Surrogate-model predictions

Within estimated r2SCAN+rVV10, P6/mmm YSi2(10-10) on Pn-3m Ag2O(110) (remark: this method failed a lab check: work of separation) is found to have a separation work of 2.54 J/m^2. Im-3m Mo(110) on R-3m RbLaSe2(10-14) was studied in estimated r2SCAN+rVV10 (remark: this method failed a lab check: work of separation), where its separation work equals 1.34 J/m^2. hexagonal BeO(10-10) with a monoclinic Ta2Te3(20-1) overlayer was studied in estimated r2SCAN+rVV10 (remark: this method failed a lab check: work of separation), where its separation work equals 0.31 J/m^2. P6/mmm LaGa2(10-12) on Pm-3m RuAl(110) was studied in estimated r2SCAN+rVV10, where its separation work equals 3 J/m^2. P-3m1 PtSe2(0001) on Fm-3m Cs2SnCl6(111) was studied in estimated r2SCAN+rVV10 (remark: this method failed a lab check: work of separation), where its separation work equals 0.3 J/m^2. CrB-type NiB(010) with a hexagonal WN(10-12) overlayer was studied in estimated r2SCAN+rVV10, where its separation work equals 4.27 J/m^2. Within estimated r2SCAN+rVV10, cubic MgPd(110) with a hexagonal ZrNi3(10-10) overlayer is found to have a separation work of 3.17 J/m^2. tetragonal Ba2PbO4(110) with a cubic FeRh(110) overlayer was studied in estimated r2SCAN+rVV10 (remark: this method failed a lab check: work of separation), where its separation work equals 2.82 J/m^2. orthorhombic Sr2Nb2O7(010) with a tetragonal AlInAs2(112) [zincblende (110)] overlayer was studied in estimated r2SCAN+rVV10, where its separation work equals 0.94 J/m^2. Within estimated r2SCAN+rVV10, cubic GaSb(110) with a δ-TaNi3(010) overlayer (remark: this method failed a lab check: work of separation) is found to have a separation work of 2.94 J/m^2. rhombohedral FeBO3(0001) with a hexagonal Mg(0001) overlayer was studied in estimated r2SCAN+rVV10 (remark: this method failed a lab check: work of separation), where its separation work equals 2.06 J/m^2. Within estimated r2SCAN+rVV10, layered perovskite Ca3Ti2O7(100) with a normal spinel MgIn2S4(100) overlayer is found to have a separation work of 0.61 J/m^2. Within estimated r2SCAN+rVV10, TaN(10-11) (P-62m) with a L12 VRh3(110) overlayer is found to have a separation work of 3.95 J/m^2. Within estimated r2SCAN+rVV10, orthorhombic La3TaO7(100) with a tetragonal Na2HgO2(001) overlayer is found to have a separation work of 0.97 J/m^2. Within estimated r2SCAN+rVV10, tetragonal LiOH(001) with a cubic AlP(110) overlayer is found to have a separation work of 0.22 J/m^2. Within estimated r2SCAN+rVV10, cubic BP(110) with a monoclinic Pt5Se4(001) overlayer (remark: this method failed a lab check: work of separation) is found to have a separation work of 1.76 J/m^2.